Properties predicted by machine learning for possibly hypothetical materials.

Calculations on P6/mmm NbB2(10-11) on Pnma Mg2SiO4(100) with ML-r2SCAN+rVV10 with HSE06 band edges (remark: this method failed a lab check) yield an n-type Schottky barrier of 3.19 eV.

Calculations on CrN [#225] with ML-DFT-r2SCAN yield an average linear thermal expansion coefficient at room temperature of 5.6 ×10⁻⁶ K⁻¹.

With ML-DFT-r2SCAN, we obtain for RuSb on amorphous HfO2 (remark: a learned potential made the glass; this method failed a lab check) an EWF of 4.67 eV.

Calculations on H33C23N3O3 [P-3c1] with ML-DFT-HSE06 yield a predicted band gap of 4.42 eV.

With ML-DFT-r2SCAN, we obtain for GaSc3P4 [P3c1] an average linear thermal expansion coefficient at room temperature of 9.4 ×10⁻⁶ K⁻¹.

With ML-DFT-r2SCAN, we obtain for Ta2NbIn [#123] a modulus of elasticity in shear of 76 GPa.

With ML-DFT-r2SCAN, we obtain for NaAu5P3 [P4/mmm] a bulk modulus B of 92 GPa.

With ML-DFT-r2SCAN, we obtain for AuPO4 [#156] an ε_∞ (r2SCAN) of 4.00.

Calculations on nitrogen at a substitutional site in Te [#148] with ML-r2SCAN+rVV10 with HSE06 band edges (remark: further charges may be stable) yield a charge-state transition level (-/0) referenced to the VBM of 0.01 eV.

With ML-DFT-r2SCAN, we obtain for La3Ag8Al3 [#127] a Drude plasma frequency of 3.16 eV.

With ML-DFT (LDA), we obtain for Rb7Au4 [#215] a modulus of elasticity in shear of 4.74 GPa.

With ML-DFT-r2SCAN, we obtain for NaLuNb2O7 [#123] (remark: without LO-TO splitting) a highest optical phonon frequency at Γ of 930 1/cm.

With ML-r2SCAN+rVV10 with HSE06 band edges, we obtain for hafnium diboride (11-20)/magnesium sulfide (100) (remark: this method failed a lab check) an n-type Schottky barrier of 1.35 eV.

With ML-r2SCAN+rVV10 with HSE06 band edges, we obtain for a lithium substitutional on cadmium in ordered Mg0.2Cd0.8S [#160] (remark: further charges may be stable) a charge-state transition level (-/0) referenced to the VBM of 0.38 eV.

Calculations on Sr0.5Pb0.5Sn0.5Ti0.5O3/CaSnO3 on LSAT(001) with an ML model of a dielectric-dependent hybrid + spin-orbit coupling (remark: this method failed a lab check) yield a VBO (Sr0.5Pb0.5Sn0.5Ti0.5O3 − CaSnO3) of 1.65 eV.

With ML-r2SCAN+rVV10, we obtain for Ag2ZnI4 [#227] a heat of formation of -0.39 eV/atom.

Calculations on a bromine substitutional on sulfur in GaS [#187] with ML-DFT-HSE06 (remark: further charges may be stable) yield a charge-state transition level (-/0) referenced to the VBM of 1.89 eV.

With ML-DFT-r2SCAN, we obtain for largely disordered V3Hf on a-HfO2, interfacial oxygen 4.5 nm⁻² (remark: a learned potential made the glass; this method failed a lab check) an EWF of 3.61 eV.

With ML-r2SCAN+rVV10 with HSE06 band edges, we obtain for a hexagonal boron nitride (0001)/bismuth sulfide (100) heterostructure a VBO (BN − Bi2S3) of -0.67 eV.

Calculations on amorphous Te43La26Hf26Sn5 oxide with ML-DFT-r2SCAN (remark: a learned potential made the glass) yield an ε(0) of 17.7.

With ML-DFT-r2SCAN, we obtain for a neutral silicon monovacancy in Th2Si3 [#44] (in the silicon-rich limit) a defect formation enthalpy ΔH_f of 0.89 eV.

Calculations on a (112) slab of ordered BeTe0.75Se0.25 [#115] (from the bulk band edges) with ML-DFT-r2SCAN yield an ionisation energy of 5.49 eV.

With ML-r2SCAN with HSE06 band edges, we obtain for a tellurium substitutional on antimony in Li3SbO4 [#13] (remark: further charges may be stable) a charge-state transition level (-/0) referenced to the VBM of 4.17 eV.

With ML-r2SCAN+U, we obtain for NaNiF3 [#62] (remark: without LO-TO splitting) a highest optical phonon frequency at Γ of 513 1/cm.

With ML-DFT-r2SCAN, we obtain for Ir4Zn2Al3 [#139] a bulk modulus B of 212 GPa.

Calculations on a (201) slab of Nb6ReAu [#200] with ML-DFT-r2SCAN yield a work function φ of 4.12 eV.

Calculations on crystalline V3ZrC4 on a-HfSiO4 with ML-DFT-r2SCAN (remark: a learned potential made the glass; this method failed a lab check) yield an EWF of 4.59 eV.

Calculations on a film of silver phosphate (110) on manganese(II) fluoride (100) with ML-r2SCAN+rVV10 (remark: this method failed a lab check) yield a work of separation (WoS) of 0.78 J/m^2.

Calculations on Sb–Se glass (44 at.% Sb and 56 at.% Se) with ML-r2SCAN+D3 (remark: a learned potential made the glass) yield a formation energy E_f of -0.17 eV/atom.

Calculations on AlTiWOx glass (Al:Ti:W = 75:22:3) with ML-DFT-r2SCAN (remark: a learned potential made the glass) yield an ε(0) of 12.0.

Calculations on amorphous La66Sc34 oxynitride with 50% N with ML-DFT-r2SCAN (remark: a learned potential made the glass) yield an ε(0) of 27.8.

With ML-r2SCAN+rVV10 with HSE06 band edges, we obtain for a RbNdSe2(10-14)/Cu2CdSnTe4(001) heterostructure (remark: 4f levels left out) a VBO (RbNdSe2 − Cu2CdSnTe4) of -0.97 eV.